Learned estimates of DFT results

We ran ML-DFT-r2SCAN on orthorhombic Cd4PdSr in Pmma, no. 51 and found that its enthalpy of formation is -0.37 eV per atom.